Estimates for ideal, clean interfaces

Pnnm OsSb2(101) on F-43m CdTe(110)
functional: ML-estimated r2SCAN+rVV10
work of separation: 0.9 J m⁻²